Sulfur diffusing interstitially in Ta3S4 (R3m) (path: the easiest) was studied in ML-r2SCAN on a learned potential's paths, where its Em equals 0.74 eV.
Within ML-r2SCAN on a learned potential's paths, vacancy-mediated silicon self-diffusion in calcium disilicide (CaSi2) (P6/mmm) (path: the easiest) is found to have an Em of 0.42 eV.
Yttrium diffusing interstitially in ZrYGe (P4/nmm) (path: the easiest) was studied in ML-r2SCAN on a learned potential's paths, where its Em equals 0.57 eV.
Vacancy-mediated barium self-diffusion in barium chromate (BaCrO4) (P2_1/c) (ion charge: 2, path: the easiest) was studied in ML-r2SCAN on a learned potential's paths, where its Em equals 1.63 eV.
Within ML-HSE06 on a learned potential's paths, vacancy-mediated lead self-diffusion in orthorhombic lead hafnate (Pbam) (ion charge: 2, path: the easiest) is found to have an Em of 2.92 eV.
Nickel diffusing interstitially in NiPSe (P2_1/c) (path: the easiest) was studied in ML-r2SCAN on a learned potential's paths, where its Em equals 0.72 eV.
Within ML-r2SCAN+rVV10 on a learned potential's paths, beryllium diffusing interstitially in ordered BeTe0.75S0.25 (P-43m) (ion charge: 2, path: the easiest) is found to have an Em of 0.44 eV.
Within ML-r2SCAN+rVV10 on a learned potential's paths, S migration by the vacancy mechanism in ScCrS3 (P6322) (charge: -2, path: the easiest) is found to have an Em of 1.37 eV.